At the ML-r2SCAN+rVV10 with HSE06 band edges level, SrPd5(10-10) (P6/mmm)/Tl2O(0001) (R-3m) (remark: this method failed a lab check) shows a φBn of 0.02 eV. At the ML-r2SCAN+rVV10 with HSE06 band edges level, Fm-3m Ag(100) on F-43m ZnSe(111)B, fit 3 (remark: this method failed a lab check) shows a φBn of 1.15 eV. According to ML-r2SCAN+rVV10 with HSE06 band edges, P63/mmc PtSn(10-10) on P21/c HfO2(10-1) (remark: this method failed a lab check) has a φBn of 2.12 eV. At the ML-r2SCAN+rVV10 with HSE06 band edges level, FeAl6(001) (Cmcm)/CsPbBr3(100) (Pm-3m) (remark: this method failed a lab check) shows a φBn of 0.53 eV. At the ML-r2SCAN+rVV10 with HSE06 band edges level, I4/m Ti5Te4(110) on P63mc CuI(10-10) (remark: this method failed a lab check) shows a φBn of 1.47 eV. According to ML-r2SCAN+rVV10 with HSE06 band edges, CoPt(101) (P4/mmm)/CdZnTe2(100) (P-4m2) [zincblende (110)] (remark: this method failed a lab check) has a φBn of 0.51 eV. According to ML-r2SCAN+rVV10 with HSE06 band edges, Ta2B(211) (I4/mcm)/MgGeAs2(100) (I-42d) (remark: this method failed a lab check) has a φBn of 0.86 eV. At the ML-r2SCAN+rVV10 with HSE06 band edges level, Mo3Ge(110) (Pm-3n)/RbF(100) (Fm-3m), lattice match 2 (remark: this method failed a lab check) shows a φBn of 1.22 eV. At the ML-r2SCAN+rVV10 with HSE06 band edges level, P6/mmm YGa2(10-11) on Fd-3m Si(110), fit 2 (remark: this method failed a lab check) shows a φBn of 0.50 eV. At the ML-r2SCAN+rVV10 with HSE06 band edges level, P-3m1 Sc2C(01-11) on I41/a SrZnF4(001) (remark: this method failed a lab check) shows a φBn of 0.76 eV. According to ML-r2SCAN+rVV10 with HSE06 band edges, TiSi2(010) (Fddd)/InGaSb2(100) (P-4m2) [zincblende (110)] (remark: this method failed a lab check) has a φBn of -0.02 eV. According to ML-r2SCAN+rVV10 with HSE06 band edges, Al(100) (Fm-3m)/SrCu2O2(100) (I4_1/amd) (remark: this method failed a lab check) has a φBn of 1.45 eV. At the ML-r2SCAN+rVV10 with HSE06 band edges level, Im-3m Ta(110) on C2/m MgMoO4(110) (remark: this method failed a lab check) shows a φBn of 0.83 eV. According to ML-r2SCAN+rVV10 with HSE06 band edges, IrO2(100) (P4_2/mnm)/CsAuCl3(112) (I4/mmm) (remark: this method failed a lab check) has a φBn of 0.12 eV. At the ML-r2SCAN+rVV10 with HSE06 band edges level, Fm-3m Cu(100) on F-43m GaSb(110) (remark: this method failed a lab check) shows a φBn of 0.45 eV. At the ML-r2SCAN+rVV10 with HSE06 band edges level, Ru(10-11) (P6_3/mmc)/BPO4(100) (I-4) (remark: this method failed a lab check) shows a φBn of 3.01 eV.